Surrogate-model predictions for known or invented materials (not simulated directly).

Compound, Symmetry, Functional, Remark, Result
Pt3Tc on amorphous HfO2, -, ML-DFT (r2SCAN), a learned potential made the glass, unrelaxed Wad 1.9 J m⁻²
monoclinic Si4Ni16BiSb2, "C2/m, monoclinic", ML-DFT (r2SCAN), -, Drude plasma frequency 3.0 eV
amorphous (SiO2)0.734(Al2O3)0.184(Li2O)0.082, -, ML-r²SCAN+rVV10, a learned potential made the glass, per-atom formation energy -3.0 eV per atom
monoclinic SrMgAlF6, "C2/c, monoclinic", ML-r²SCAN+U, -, estimated band gap 2.6 eV